Machine-learning estimates, not calculations

4H-SiC (P63mc), S_C-Te_C complex | estimated HSE06 (remark: shallow levels aren't counted) | transition level above valence band (+1/0): 2.7 eV
θ-Al2O3, Cu at a site normally held by Al with W on the Al sublattice as its nearest neighbour | ML-predicted HSE06 (remark: shallow levels aren't counted) | +3/+2 level, VBM-referenced: 0.12 eV
silicon, Cd on Si's site next to Ge on Si's site | surrogate HSE06 (remark: shallow levels aren't counted) | thermodynamic charge transition level (-1/-2) from the valence band: 0.94 eV
monoclinic HfO2, Zr occupying one Hf site in the first coordination shell of a single As atom replacing O | ML-HSE06 (remark: shallow levels aren't counted) | thermodynamic +2/+1 level above the valence band: 2.18 eV
beta-Ga2O3, F on O's site next to interstitial Mn | estimated HSE06 (remark: shallow levels aren't counted) | (+2/+1) level measured from the valence band maximum: 3.12 eV
monoclinic ZrO2, substitutional Hf on the Zr site and interstitial K on neighbouring sites | ML-predicted HSE06 (remark: shallow levels aren't counted) | +1/-1 level relative to the VBM: 5.09 eV
gallium mononitride, interstitial vanadium adjacent to S on the N site | surrogate HSE (remark: shallow levels aren't counted) | transition level (4+/3+) above E<sub>v</sub>: 0.81 eV